Within ML-DFT-HSE06, a F substitutional on O (F_O) in Al2IrO6 (Pnnm) (remark: further charges may be stable) is found to have an acceptor ionization energy (-1/0) of 1.6 eV.

A N substitutional on O (N_O) in Ba2SnO4 (I4/mmm) was studied in ML-DFT-HSE06 (remark: further charges may be stable), where its acceptor ionization energy (-1/0) equals 2.2 eV.

Within ML-r²SCAN with HSE06 band edges, a Sb-on-Cs antisite defect (Sb_Cs) in Cs5SbO5 (Pna21) (remark: further charges may be stable) is found to have an acceptor ionization energy (-1/0) of 2.7 eV.

Within ML-DD-RSH-CAM, a Fe substitutional on Al (Fe_Al) in ScAlMoO6 (P-31c) (remark: further charges may be stable) is found to have an acceptor ionization energy (-1/0) of 3.4 eV.

Within ML-r²SCAN with HSE06 band edges, a Mo substitutional on Nb (Mo_Nb) in Na3CuNb4O12 (P-1) (remark: further charges may be stable) is found to have an acceptor ionization energy (-1/0) of 2.0 eV.

H in an interstitial position (H_i) in NaAu(IO3)4 (P1) was studied in ML-DFT-HSE06 (remark: further charges may be stable), where its acceptor ionization energy (-1/0) equals 3.0 eV.

Within ML-DFT-HSE06, a H vacancy (V_H) in C8H4F3S (P21/c) (remark: further charges may be stable) is found to have an acceptor ionization energy (-1/0) of 3.4 eV.

Within ML-DFT-HSE06, a Te vacancy (V_Te) in Cs2Te5 (Cmcm) (remark: further charges may be stable) is found to have an acceptor ionization energy (-1/0) of 0.8 eV.

Within ML-r²SCAN with HSE06 band edges, Mg on Tl's site in TlHSiO2 (Pnna) (remark: further charges may be stable) is found to have an acceptor ionization energy (-1/0) of 3.5 eV.

Within ML-DFT-HSE06, P on Si's site in SiC (Pnma) (remark: further charges may be stable) is found to have an acceptor ionization energy (-1/0) of 3.1 eV.

A N substitutional on O (N_O) in LiNbO3-type MgSnO3 was studied in ML-DFT-HSE06 (remark: further charges may be stable), where its acceptor ionization energy (-1/0) equals 2.8 eV.

Within ML-r²SCAN with HSE06 band edges, a Be substitutional on Al (Be_Al) in AlF3 (R-3c) (remark: further charges may be stable) is found to have an acceptor ionization energy (-1/0) of 3.7 eV.

Within ML-r²SCAN+rVV10 with HSE06 band edges, O on Si's site in WSiO4 (P422) (remark: further charges may be stable) is found to have an acceptor ionization energy (-1/0) of 1.2 eV.

Nb on Mo's site in In2MoO6 (P42/mnm) was studied in ML-r²SCAN with HSE06 band edges (remark: further charges may be stable), where its acceptor ionization energy (-1/0) equals 0.7 eV.

A Mg substitutional on In (Mg_In) in InSbO4 (P21/c) was studied in ML-DD-RSH-CAM (remark: further charges may be stable), where its acceptor ionization energy (-1/0) equals 1.8 eV.

Within ML-r²SCAN with HSE06 band edges, Al on Sn's site in AgSnO(AsO4) (C2/c) (remark: further charges may be stable) is found to have an acceptor ionization energy (-1/0) of 1.2 eV.

Within ML-DFT-HSE06, a Li substitutional on Sr (Li_Sr) in Sr7Zr(BO3)6 (R-3) (remark: further charges may be stable) is found to have an acceptor ionization energy (-1/0) of 0.9 eV.

Within ML-DFT-HSE06, an Os substitutional on Sb (Os_Sb) in SbO(AsO4) (P212121) (remark: further charges may be stable) is found to have an acceptor ionization energy (-1/0) of 3.6 eV.

A P substitutional on O (P_O) in Cs3Ba2NpO6 (C2/m) was studied in ML-DFT-HSE06 (remark: further charges may be stable), where its acceptor ionization energy (-1/0) equals 1.7 eV.

Within ML-r²SCAN+rVV10 with HSE06 band edges, a Pr self-interstitial (Pr_i) in PrEuSe3 (P-1) (remark: further charges may be stable; 4f levels left out) is found to have an acceptor ionization energy (-1/0) of 1.2 eV.

Within ML-DD-RSH-CAM, a K substitutional on Ba (K_Ba) in Ba3In2O6 (I4/mmm) (remark: further charges may be stable) is found to have an acceptor ionization energy (-1/0) of 1.1 eV.

Within ML-r²SCAN with HSE06 band edges, a F vacancy (V_F) in RbCaF3 (P63/mmc) (remark: further charges may be stable) is found to have an acceptor ionization energy (-1/0) of 8.4 eV.

A Co substitutional on Mg (Co_Mg) in MgGeO3 (R-3) was studied in ML-r²SCAN with HSE06 band edges (remark: further charges may be stable), where its acceptor ionization energy (-1/0) equals 5.4 eV.

Within ML-r²SCAN with HSE06 band edges, Al on Ti's site in TiAs2O7 (C2/c) (remark: further charges may be stable) is found to have an acceptor ionization energy (-1/0) of 1.2 eV.